Estimated by a model fitted to DFT

Ga (010) on top of TaC (001)
functional: ML-predicted r2SCAN+rVV10
remark: this method has passed no lab check, and failed one on pairs that react
work of separation: 1.6 J/m²